Predictions of a model fitted to DFT for known or invented materials

[an ML model of the study of adsorption in HSE06+D4 (starting from r²SCAN's structures)] orthorhombic Sc7Pd2Se2 (Imm2, #44), (107) slab: H* adsorption energy ΔE_ads (hybrid DFT, HSE06+D4) = -1.4 eV
[ML-RPBE] FeCuAu2 (P4/mmm), (100) surface: Cl adsorption energy (RPBE) = -1.0 eV
[ML-RPBE] Ti3MoN5 (Pmma), (001) surface: RPBE Ead(OH) = -0.4 eV
[ML-RPBE] CoRu3 (P4332), (110) surface: H adsorption energy (RPBE) = -0.5 eV
[ML-RPBE] orthorhombic YPd2Al4 (Pnma, #62), (001) slab: RPBE Ead(OH) = -1.5 eV
[ML-RPBE] orthorhombic ScHf2Co (Pnma, #62), (001) slab: H adsorption energy (RPBE) = -1.0 eV
[ML-RPBE] tetragonal Ag2CoSb (I4/mmm, #139), (001) slab: O adsorption energy (RPBE) = 1.8 eV
[an ML model of the study of adsorption in HSE06 (starting from r²SCAN's structures)] orthorhombic Si2Sb6O19 (Pbam, #55), (010) slab: HSE06-calculated hydrogen adsorption energy ΔE_H = -1.5 eV
[ML-RPBE] orthorhombic TiCuGe (Pnma, #62), (101) slab: C adsorption energy (RPBE) = 1.7 eV
[ML-r2SCAN] orthorhombic ThCu2Ni3 (Cmmm, #65), (010) slab: r²SCAN ΔE_ads(O) = -2.3 eV
[an ML model of the study of adsorption in HSE06+D4 (starting from r²SCAN's structures)] hexagonal Zr2PdAs2 (P6_3/mmc, #194), (10-12) slab: adsorption energy E_ads of HCOO calculated using HSE06 with the D4 dispersion correction = -3.4 eV
[ML-RPBE] tetragonal Ru3B (I-4, #82), (110) slab: O adsorption energy (RPBE) = -0.1 eV
[ML-r2SCAN] orthorhombic VNiPd2As2 (Pmc2_1, #26), (110) slab: DFT-r2SCAN NH3 adsorption energy = -1.0 eV
[an ML model of the study of adsorption in HSE06+D4 (starting from r²SCAN+rVV10's structures)] orthorhombic NaCuTiO4 (Pmmn, #59), (010) slab: O* adsorption energy ΔE_ads (hybrid DFT, HSE06+D4) = 4.0 eV
[ML-RPBE] tetragonal ScPd4P3 (P4/mmm, #123), (102) slab: H adsorption energy (RPBE) = 0.1 eV
[ML-RPBE] trigonal Na2IrN (P3_112, #151), (2-1-12) slab: O adsorption energy (RPBE) = -0.2 eV